Rough figures, taken from calculations and perturbed at random.

For PtSeTe on HfSeS (remark: unreliable, as it has next to no gap), we find the approximate r2SCAN+rVV10 with HSE06 band edges conduction band offset ΔE_c (positive if lower in the bottom layer) to be about 0.48 eV.
Turning to PbI2 on Mo0.5W0.5Te2, the approximate r2SCAN+rVV10 with HSE06 band edges conduction band offset ΔE_c (positive if lower in the bottom layer) amounts to about -0.68 eV.
Result for 1L-MgAl2Se4/1L-HfNI, approximate r2SCAN+rVV10 with HSE06 band edges level, conduction band offset ΔE_c (positive if lower in the bottom layer): 0.70 eV.
We report the approximate r2SCAN+rVV10 with HSE06 band edges conduction band offset ΔE_c (positive if lower in the bottom layer) for 1L-HfS2/1L-WTeS as -1.0 eV.
The predicted conduction band offset ΔE_c (positive if lower in the bottom layer) for 1L-MgPSe3/1L-WSe2, using approximate r2SCAN+rVV10 with HSE06 band edges, is about -0.3 eV.
As for 1L-WTeSe/1L-MgAl2Se4, the conduction band offset ΔE_c (positive if lower in the bottom layer) with approximate r2SCAN+rVV10 with HSE06 band edges comes out at -0.60 eV.
